Estimated by a model fitted to DFT

## Ge [Fd-3m], Cu on Ge moving with a neighbouring V_Ge, q = +1, diamond-cubic
ML-HSE06 results
kinetic barrier to long-range diffusion: 0.86 eV

## ceria (CeO2) [Fm-3m], first-neighbour pair formed by Si occupying one O site and P occupying one O site
surrogate HSE06 results
remark: shallow levels aren't counted
location of ε(-1/-3) above the valence band edge: 3.36 eV

## HfO2 [P21/c], N hopping via vacancies, monoclinic, on O's site, paired with a vacancy of O, charge +3
surrogate HSE06 results
migration barrier: 2.08 eV

## hexagonal GeO2, Al substituting for Ge as a nearest neighbour of the Na interstitial
estimated HSE06 results
energy released by the reaction Al_Ge(0) + Na_i(+1) → Al_Ge–Na_i(+1): 0.32 eV

## InGaAs2 [P-4m2], interstitially diffusing Pt [+2], ordered zinc-blende
ML-r2SCAN results
migration barrier: 0.67 eV

## InGaZnO4 [P2/m], Sc on Zn's site next to Ta on Zn's site, an ordered alloy
estimated HSE06 results
stabilization energy of the pair in Sc_Zn(+1) + Ta_Zn(+1) → Sc_Zn–Ta_Zn(+2): -0.12 eV

## diamond cubic Si, Ag_Si-Ag_Si pair
ML-predicted HSE06 results
remark: shallow levels aren't counted
ε(-1/-2) − E_V: 1.05 eV

## wurtzite GaN, Lu-on-Ga substitution as a nearest neighbour of Cl occupying one N site
ML-predicted HSE06 results
remark: shallow levels aren't counted
energy of the +2/0 transition below the conduction band bottom: 0.18 eV

## hexagonal La2O3, 1NN complex of the Nb_La substitutional defect with Na on the La sublattice
ML-HSE06 results
binding energy (positive if they attract) (Na_La(-2) + Nb_La(-2) → Na_La–Nb_La(-4)): -0.24 eV

## diamond, single P atom replacing C next to Sb at a site normally held by C
ML-estimated HSE06 results
stabilization energy of the pair in P_C(0) + Sb_C(+1) + 2 e⁻ → P_C–Sb_C(-1): 0.76 eV

## alpha-Al2O3 [R-3c], N atom occupying an O site next to Sn substituting for Al
ML-predicted HSE06 results
binding energy (positive if they attract) (N_O(+3) + Sn_Al(+1) → N_O–Sn_Al(+4)): -1.12 eV

## zinc-blende GaP, O_P-Ti_Ga pair
estimated HSE06 results
remark: shallow levels aren't counted
+1/0 ionization level above the VBM: 1.05 eV

## 2H-MoS2 [P63/mmc], Te-on-S substitution paired with P substituting for S at nearest-neighbour distance
ML-HSE06 results
binding energy (positive if they attract) (P_S(-1) + Te_S(0) → P_S–Te_S(-1)): 0 eV

## α-quartz SiO2, S_O-F_i pair
surrogate HSE06 results
binding energy (positive if they attract) (Fermi level at the valence band's top): 2.83 eV

## wurtzite AlN, P_N bound to a nearest-neighbour N vacancy with charge +3
ML-estimated r2SCAN results
rate-limiting migration barrier: 3.51 eV

## Hf0.5Zr0.5O2 in hafnia's polar orthorhombic form, with Hf and Zr in alternate (001) planes, nearest-neighbor pair of strontium in place of one zirconium atom and a La_Hf substitution
surrogate HSE06 results
binding energy in the neutral charge state: 0.38 eV

## β-Ga2O3 [C2/m], Li_i defect next to substitutional Ba on the Ga site
ML-predicted HSE06 results
E_B (neutral): 3.65 eV

## ZnSe, Ge_Zn with a neighbouring V_Zn [-2], zinc-blende
ML-predicted HSE06 results
energy barrier for diffusion (excluding formation): 1.75 eV

## MgO [Fm-3m], Li atom occupying a Mg site next to Zn substituting for Mg
ML-predicted HSE06 results
energy released by the reaction Li_Mg(-1) + Zn_Mg(0) → Li_Mg–Zn_Mg(-1): 0.07 eV

## NiSi2 [Fm-3m], Na_Ni with a neighbouring V_Ni, fluorite-type
surrogate r2SCAN results
migration enthalpy: 3.38 eV

## 4H-SiC, Al at a site normally held by C and B on the C sublattice side by side
estimated HSE06 results
binding energy of the +2 complex: 1.26 eV

## c-In2O3, complex of a S_O substitution and zinc in place of one indium atom
ML-HSE06 results
pair binding energy at total charge +3: 2.93 eV

## fluorite CaF2, Zr on Ca's site next to interstitial K
ML-HSE06 results
binding energy in the neutral charge state: 1.14 eV

## monoclinic ZrO2 [P21/c], Mo on Zr's site next to a vacancy of O
ML-predicted HSE06 results
binding energy of the pair in charge state -2: 1.06 eV